Ag3 Rb1 Te2(001) (space group C2/m), from the bulk band edges | ML-HSE06 | VBM depth below vacuum 2.9 eV